Machine-learning estimates, not calculations

We ran ML-r2SCAN+rVV10 on P42/mnm ZnSb2O6(101) on Fm-3m K2Se(111) and found that its W_sep is 1 J/m^2.

When α-Pt2Si(112) on fcc Cu(100) is calculated with ML-r2SCAN+rVV10, the W_sep is 3.1 J/m^2.

We ran ML-r2SCAN+rVV10 on P63/mmc Zr(10-10) on P6/mmm NbAu2(10-10) and found that its W_sep is 4.2 J/m^2.

We ran ML-r2SCAN+rVV10 on Pm-3n Mo3Si(111) on P63/mmc Al5C3N(0001) (remark: this method failed a lab check: work of separation) and found that its W_sep is 2.8 J/m^2.

We ran ML-r2SCAN+rVV10 on fcc Pd(110) on hexagonal VB2(10-12) and found that its W_sep is 4.4 J/m^2.

We ran ML-r2SCAN+rVV10 on hexagonal PtSn(10-10) on rhombohedral RbHoSe2(10-11) (remark: this method failed a lab check: work of separation) and found that its W_sep is 0.7 J/m^2.

We ran ML-r2SCAN+rVV10 on hexagonal Cr2AlC(10-10) on tetragonal CoSn2(101) and found that its W_sep is 1.8 J/m^2.

We ran ML-r2SCAN+rVV10 on ε-ZnO2H2(010) on hexagonal Na3P(10-10) and found that its W_sep is 1.2 J/m^2.

When hexagonal Ti2InN(0001) on hexagonal Co(0001) is calculated with ML-r2SCAN+rVV10, the W_sep is 5.4 J/m^2.

When trigonal MgO2H2(0001) on rhombohedral GaF3(01-12) is calculated with ML-r2SCAN+rVV10, the W_sep is 0.4 J/m^2.

When L12 ThRh3(111) on B2 VTc(110) is calculated with ML-r2SCAN+rVV10, the W_sep is 4.5 J/m^2.

We ran ML-r2SCAN+rVV10 on TaN(10-11) (P-62m) on hexagonal Ti2GaC(0001) and found that its W_sep is 4.2 J/m^2.

We ran ML-r2SCAN+rVV10 on hexagonal Ta3AlC2(0001) on perovskite NdGaO3(110) (remark: this method failed a lab check: work of separation) and found that its W_sep is 2.6 J/m^2.

When bcc V(110) on cubic C(111) is calculated with ML-r2SCAN+rVV10 (remark: this method failed a lab check: work of separation), the W_sep is 6.4 J/m^2.

When Pnma HfSi(001) on Pm-3m LaMg(110) is calculated with ML-r2SCAN+rVV10, the W_sep is 2.2 J/m^2.

When hexagonal Hf2S(0001) on cubic Ge(111) is calculated with ML-r2SCAN+rVV10 (remark: this method failed a lab check: work of separation), the W_sep is 3.1 J/m^2.

When antifluorite Rh2P(110) on perovskite YScO3(110) is calculated with ML-r2SCAN+rVV10 (remark: this method failed a lab check: work of separation), the W_sep is 1.1 J/m^2.

We ran ML-r2SCAN+rVV10 on cubic ZrB12(110) on orthorhombic Ca2Ge(011) (remark: this method failed a lab check: work of separation) and found that its W_sep is 2.9 J/m^2.

We ran ML-r2SCAN+rVV10 on Fm-3m TbAs(100) on Fm-3m RbF(100) (remark: this method failed a lab check: work of separation) and found that its W_sep is 0.6 J/m^2.

We ran ML-r2SCAN+rVV10 on trigonal InSiTe3(0001) on trigonal ZrS2(0001) and found that its W_sep is 0.2 J/m^2.

When fcc Rh(111) on tetragonal AgYTe2(100) is calculated with ML-r2SCAN+rVV10 (remark: this method failed a lab check: work of separation), the W_sep is 2.1 J/m^2.

We ran ML-r2SCAN+rVV10 on body-centered tetragonal In(001) on hexagonal ZrB2(10-11) and found that its W_sep is 1.9 J/m^2.

When hexagonal Pd2Si(10-10) on B1 KI(110) is calculated with ML-r2SCAN+rVV10 (remark: this method failed a lab check: work of separation), the W_sep is 0.6 J/m^2.

When WC-type ZrTe(10-10) on orthorhombic IrSi(011) is calculated with ML-r2SCAN+rVV10, the W_sep is 0.8 J/m^2.

We ran ML-r2SCAN+rVV10 on CsCl-type LiTl(100) on hexagonal Ru(10-10) and found that its W_sep is 2.7 J/m^2.

When hexagonal Hf2S(0001) on orthorhombic Ba2ZnBi2(110) is calculated with ML-r2SCAN+rVV10 (remark: this method failed a lab check: work of separation), the W_sep is 1.4 J/m^2.

When Fm-3m Ir(110) on F-43m BN(110) is calculated with ML-r2SCAN+rVV10 (remark: this method failed a lab check: work of separation), the W_sep is 2.1 J/m^2.

We ran ML-r2SCAN+rVV10 on cubic CaO(100) on cubic GaN(100) and found that its W_sep is 1.5 J/m^2.

When I4/m Ti5Se4(110) on P-3m1 MgBr2(0001) is calculated with ML-r2SCAN+rVV10 (remark: this method failed a lab check: work of separation), the W_sep is 0.3 J/m^2.

When rhombohedral PdCoO2(01-15) on tetragonal Ta5Si3(110) is calculated with ML-r2SCAN+rVV10, the W_sep is 4.4 J/m^2.

When I4/mmm Gd2BiO2(101) on P-3m1 La2O3(0001) is calculated with ML-r2SCAN+rVV10 (remark: this method failed a lab check: work of separation), the W_sep is 1 J/m^2.

We ran ML-r2SCAN+rVV10 on C49 ZrSi2(010) on tetragonal BaMoO4(001) (remark: this method failed a lab check: work of separation) and found that its W_sep is 1.6 J/m^2.